Surrogate-model predictions

We ran ML-estimated r2SCAN+rVV10 on Fm-3m PtSn2(111) on Pm-3m MgPd(110) and found that its W_sep is 1.6 J m-2. When I4/mmm WSi2(001) on Fm-3m CsH(100) is calculated with ML-estimated r2SCAN+rVV10 (remark: this method failed a lab check: work of separation), the W_sep is 0.46 J m-2. When a cubic LaRu2 (110)/α-Ta (110) stack is calculated with ML-estimated r2SCAN+rVV10, the W_sep is 4.53 J m-2. When a NaCl-type NdTe (100)/hexagonal TaB2 (10-12) stack is calculated with ML-estimated r2SCAN+rVV10, the W_sep is 2.16 J m-2. We ran ML-estimated r2SCAN+rVV10 on an orthorhombic Co2Si (100)/hcp Tl (10-11) stack and found that its W_sep is 2.21 J m-2. We ran ML-estimated r2SCAN+rVV10 on a hcp Tl (10-11)/bcc Mo (110) stack and found that its W_sep is 2.28 J m-2. When an orthorhombic SrSnO3 (001)/perovskite CaSnO3 (100) stack is calculated with ML-estimated r2SCAN+rVV10, the W_sep is 3.23 J m-2. We ran ML-estimated r2SCAN+rVV10 on a cubic MgPd (110)/orthorhombic MgSiN2 (010) stack (remark: this method failed a lab check: work of separation) and found that its W_sep is 1.56 J m-2. When an orthorhombic ScSi (010)/orthorhombic BaCu2Se2 (001) stack is calculated with ML-estimated r2SCAN+rVV10 (remark: this method failed a lab check: work of separation), the W_sep is 2.27 J m-2. When Fd-3m PrMg2(100) on Fd-3m NdMg2(100) is calculated with ML-estimated r2SCAN+rVV10, the W_sep is 2.26 J m-2. We ran ML-estimated r2SCAN+rVV10 on a C15 YRh2 (110)/cubic BaF2 (110) stack (remark: this method failed a lab check: work of separation) and found that its W_sep is 1.25 J m-2. We ran ML-estimated r2SCAN+rVV10 on an α-Ta (110)/hexagonal Al5C3N (0001) stack (remark: this method failed a lab check: work of separation) and found that its W_sep is 2.18 J m-2. When a hexagonal Zr5Si3 (0001)/hexagonal NbSi2 (0001) stack is calculated with ML-estimated r2SCAN+rVV10, the W_sep is 4.03 J m-2. When the interface between Pb (001) and MoO2 (100) (tugarinovite type) is calculated with ML-estimated r2SCAN+rVV10 (remark: this method has passed no lab check, and failed one on pairs that react), the W_sep is 0.66 J m-2. We ran ML-estimated r2SCAN+rVV10 on a monoclinic Sr2Ru3O10 (100)/orthorhombic Y4C5 (010) stack and found that its W_sep is 3.91 J m-2. We ran ML-estimated r2SCAN+rVV10 on an anti-ThCr2Si2-type Gd2BiO2 (103)/cubic RbF (100) stack (remark: this method failed a lab check: work of separation) and found that its W_sep is 0.61 J m-2. When a trigonal Sb2Te (0001)/hexagonal PdTe (10-10) stack is calculated with ML-estimated r2SCAN+rVV10, the W_sep is 0.37 J m-2. We ran ML-estimated r2SCAN+rVV10 on a fcc Cu (100)/pyrochlore Bi2Ru2O7 (110) stack and found that its W_sep is 1.96 J m-2. When a marcasite-type CuSe2 (101)/orthorhombic Te2SO7 (010) stack is calculated with ML-estimated r2SCAN+rVV10 (remark: this method failed a lab check: work of separation), the W_sep is 0.17 J m-2. We ran ML-estimated r2SCAN+rVV10 on R-3m RbSmO2(0001) on P63mc AlN(0001)B and found that its W_sep is 0.9 J m-2. We ran ML-estimated r2SCAN+rVV10 on an orthorhombic Cu3Sn (021)/TiSi2 (001) [Cmcm] stack and found that its W_sep is 2.31 J m-2. We ran ML-estimated r2SCAN+rVV10 on an anti-ThCr2Si2-type Gd2BiO2 (001)/hexagonal FeSn (0001) stack and found that its W_sep is 2.78 J m-2. We ran ML-estimated r2SCAN+rVV10 on a body-centered tetragonal In (001)/NaTl-type LiGa (110) stack and found that its W_sep is 1.17 J m-2. When the interface between Ir (111) and HfN (001) (rock salt type) is calculated with ML-estimated r2SCAN+rVV10 (remark: this method has passed no lab check, and failed one on pairs that react), the W_sep is 4.35 J m-2. We ran ML-estimated r2SCAN+rVV10 on an orthorhombic Zr3AlN (010)/cubic TaIr3 (110) stack and found that its W_sep is 5.5 J m-2. We ran ML-estimated r2SCAN+rVV10 on a cubic TiN (100)/orthorhombic V3B4 (112) stack and found that its W_sep is 2.13 J m-2. When P4/mmm MnPt(001) on P213 CoSi(100) is calculated with ML-estimated r2SCAN+rVV10, the W_sep is 3.68 J m-2. When an orthorhombic RuP2 (010)/α-SeO2 (100) stack is calculated with ML-estimated r2SCAN+rVV10, the W_sep is 0.63 J m-2. We ran ML-estimated r2SCAN+rVV10 on a δ-UO3 (110)/cubic GeTe (110) stack and found that its W_sep is 0.76 J m-2. When an AlB2-type YSi2 (11-20)/bcc Nb (111) stack is calculated with ML-estimated r2SCAN+rVV10, the W_sep is 3.1 J m-2. When a cubic NdSe (100)/pyroxene-type BiGaO3 (001) stack is calculated with ML-estimated r2SCAN+rVV10 (remark: this method failed a lab check: work of separation), the W_sep is 1.4 J m-2. When a trigonal NiTe2 (0001)/cubic FeNi3 (111) stack is calculated with ML-estimated r2SCAN+rVV10, the W_sep is 2.13 J m-2.